1. RbTmS2(10-14)/AlPO4(10-10) heterojunction: ML-r2SCAN+rVV10 with HSE06 band edges (remark: 4f levels left out) VBM of RbTmS2 relative to AlPO4 4.64 eV
2. SrO2(001)/InGaN2(110) [wurtzite (10-10)] heterojunction: ML-r2SCAN+rVV10 with HSE06 band edges VBM of SrO2 relative to InGaN2 -1.03 eV
3. InGaP2(112) [zincblende (110)]/InGaAs2(100) [zincblende (110)] heterojunction: ML-r2SCAN+rVV10 with HSE06 band edges VBM of InGaP2 relative to InGaAs2 -0.42 eV
4. P4/nmm CaHI(001) on R-3 CrCl3(0001): ML-r2SCAN+rVV10 with HSE06 band edges VBM of CaHI relative to CrCl3 1.79 eV
5. GaP(110)/InGaN2(100) [wurtzite (11-20)] heterojunction: ML-r2SCAN+rVV10 with HSE06 band edges VBM of GaP relative to InGaN2 0.61 eV
6. R-3 ZnSnF6(01-12) on P42/nmc HfO2(001), fit 2: ML-r2SCAN+rVV10 with HSE06 band edges VBM of ZnSnF6 relative to HfO2 -2.00 eV
7. Pm-3m Rb3AuO(100) on Fm-3m SrSe(100): ML-r2SCAN+rVV10 with HSE06 band edges VBM of Rb3AuO relative to SrSe 0.40 eV
8. ZnAl2O4(100)/ZnO(10-10) heterojunction: ML-r2SCAN+rVV10 with HSE06 band edges VBM of ZnAl2O4 relative to ZnO -1.07 eV
9. KMnF3(111)/Rb2SnCl6(111) heterojunction, fit 2: ML-r2SCAN+rVV10 with HSE06 band edges VBM of KMnF3 relative to Rb2SnCl6 1.47 eV
10. Pnma ScAlO3(110) on I-42d CdGeAs2(101): ML-r2SCAN+rVV10 with HSE06 band edges VBM of ScAlO3 relative to CdGeAs2 -3.27 eV
11. MgS(100)/CuGaS2(101) heterojunction: ML-r2SCAN+rVV10 with HSE06 band edges VBM of MgS relative to CuGaS2 -1.04 eV
12. InGaAs2(100) [zincblende (110)]/CaWO4(101) heterojunction, fit 2: ML-r2SCAN+rVV10 with HSE06 band edges VBM of InGaAs2 relative to CaWO4 3.20 eV
13. BaO2(001)/Li2AgSb(110) heterojunction: ML-r2SCAN+rVV10 with HSE06 band edges VBM of BaO2 relative to Li2AgSb -3.03 eV
14. Ba4Ta2O9(0001)/BaSnO3(100) heterojunction: ML-r2SCAN+rVV10 with HSE06 band edges VBM of Ba4Ta2O9 relative to BaSnO3 0.22 eV
15. SnO(001)/MoO3(100) heterojunction: ML-r2SCAN+rVV10 with HSE06 band edges VBM of SnO relative to MoO3 2.89 eV
16. HgCdTe2(112) [zincblende (110)]/rhombohedral LaAlO3(11-20) heterojunction: ML-r2SCAN+rVV10 with HSE06 band edges VBM of HgCdTe2 relative to LaAlO3 2.70 eV
17. KI(110)/Rb2PtS2(001) heterojunction: ML-r2SCAN+rVV10 with HSE06 band edges VBM of KI relative to Rb2PtS2 -2.27 eV
18. P42/nmc HfO2(100) on Pnnm FeSe2(010): ML-r2SCAN+rVV10 with HSE06 band edges VBM of HfO2 relative to FeSe2 -2.45 eV
19. CaF2(110)/Cu2ZnSnS4(100) heterojunction: ML-r2SCAN+rVV10 with HSE06 band edges VBM of CaF2 relative to Cu2ZnSnS4 -2.81 eV
20. SnSe(010) [Cmcm]/ZnGa2O4(110) heterojunction: ML-r2SCAN+rVV10 with HSE06 band edges VBM of SnSe relative to ZnGa2O4 3.71 eV
21. CaO(100)/MgGeP2(001) heterojunction, fit 2: ML-r2SCAN+rVV10 with HSE06 band edges VBM of CaO relative to MgGeP2 -1.72 eV
22. SnS2(0001)/Mg4Nb2O9(0001) heterojunction: ML-r2SCAN+rVV10 with HSE06 band edges VBM of SnS2 relative to Mg4Nb2O9 -0.99 eV
23. CdCl2(0001)/CsO(011) heterojunction: ML-r2SCAN+rVV10 with HSE06 band edges VBM of CdCl2 relative to CsO -4.10 eV
24. P63mc KSnAs(10-10) on F-43m InP(110): ML-r2SCAN+rVV10 with HSE06 band edges VBM of KSnAs relative to InP 1.36 eV